A fitted model's guesses for materials that may not exist (not calculations).

trigonal K$_2$ZrSe$_3$ in P3$_1$ | ML-r²SCAN+rVV10 | shear modulus μ: 12 GPa
orthorhombic Y$_4$SiPd$_3$ in Pmm2 | ML-DFT-r2SCAN | shear modulus μ: 28 GPa
ScPd2Ga on AlN(000-1) | ML-DFT-r2SCAN | interface energy per unit area: 1.4 J/m2
orthorhombic PbO(100)/tetragonal Ba$_2$ZnN$_2$(110) stack | ML-r²SCAN+rVV10 with HSE06 band edges | valence band offset of PbO with respect to Ba$_2$ZnN$_2$: -1.6 eV
monoclinic MgZn$_2$Te$_3$ in Cc, H at an interstitial site ($\mathrm{H_{i}}$) | an ML model of the study of a defect (r²SCAN+rVV10, against HSE06's band edges) (remark: further charges may be stable) | energy of formation of the defect with the Fermi energy at the gap centre, in the growth limit that favours it: 1.9 eV
Pnma Cr3C(010) on R-3m AgScO2(01-12) | ML-r²SCAN+rVV10 with HSE06 band edges (remark: this method failed a lab check) | electron injection barrier: 1.0 eV
amorphous Pd52B36La12 oxide | ML-r²SCAN+rVV10 (remark: a learned potential made the glass) | mass density: 5.1 g/cm3
rhombohedral Sn$_2$S in R$\bar{3}$m | ML-r²SCAN+rVV10 | bulk modulus: 31 GPa
cubic NaKBeF$_4$ in I$\bar{4}$3m | ML-DFT-r2SCAN | estimated band gap E$_g$: 7.7 eV
tetragonal Pd$_2$CaGa (114) in I4/mmm | ML-DFT-r2SCAN | surface energy γ: 0.9 J/m2
monoclinic ScTi$_2$O$_5$ in C2/c | ML-DFT-r2SCAN | shear modulus μ: 84 GPa
ZrB$_2$ contact to BP(110) | ML-DFT-r2SCAN | interface energy per unit area: 2.5 J/m2
hexagonal Ti$_4$SnGeC$_2$ (0001) in P$\bar{6}$m2 | ML-RPBE | DFT-RPBE adsorption energy E$_{ads}$ of Cl: -2.8 eV
monoclinic NiGa$_3$O$_3$ (10$\bar{1}$) in Cm | ML-r²SCAN+rVV10 | work function φ: 4.4 eV
Ti$_2$N contact to N-terminated diamond(001) | ML-r²SCAN with HSE06 band edges (remark: this method failed a lab check) | electron injection barrier: 3.5 eV
Zr2Pt9Ga in P4/mmm, (101) surface | ML-DFT-r2SCAN | work function φ: 4.8 eV
Zr8Sc4In2Cu9Ge in I-4 | ML-DFT-r2SCAN | estimated band gap E$_g$: 0.0 eV
triclinic C$_{11}$H$_{13}$N$_5$O$_5$ in P1 | ML-PBEsol+U | electronic contribution to the dielectric constant: 3.0
amorphous Sb55Se36Ge9 oxide | ML-r²SCAN+rVV10 (remark: a learned potential made the glass) | mass density: 5.1 g/cm3
Pnma Sb2S3(100) on I-4 Cu2ZnSnS4(100) | ML-r²SCAN+rVV10 with HSE06 band edges | valence band offset of Sb$_2$S$_3$ with respect to Cu$_2$ZnSnS$_4$: -0.3 eV
hexagonal NaLa$_2$Ni$_2$Ir$_4$ (0001) in P$\bar{6}$ | ML-r²SCAN+rVV10 | work function φ: 2.5 eV
PrBi2O4Cl in P4/mmm | ML-DFT-r2SCAN | CBM effective mass: 0.3 m_0
Ba3La4O9 in R3 | ML-DFT-r2SCAN (remark: without LO-TO splitting) | ω$_{max}$(Γ): 579 cm-1
Cu2Al2Te3S in C2, I on S's site, in the growth that favours it most | ML-r²SCAN+rVV10 with HSE06 band edges (remark: further charges may be stable) | formation energy with the Fermi level at midgap: 1.8 eV